Machine-learning estimates, not calculations

ML-r²SCAN+rVV10 predicts that hexagonal TaSi$_2$ (10$\bar{1}$0) deposited on cubic Ag$_2$O (110) (remark: this method failed a lab check: work of separation) has an interface separation energy of 3.39 J m⁻². ML-r²SCAN+rVV10 gives cubic Ag (111) deposited on trigonal MgAl$_2$C$_2$ (0001) (remark: this method failed a lab check: work of separation) an interface separation energy of 1.44 J m⁻². ML-r²SCAN+rVV10 gives monoclinic NbSb$_2$ (10$\bar{1}$) deposited on hexagonal Os (0001) an interface separation energy of 2.6 J m⁻². ML-r²SCAN+rVV10 predicts that Fm-3m Th(110) on Pm-3m K3AuO(100) (remark: this method failed a lab check: work of separation) has an interface separation energy of 1.47 J m⁻².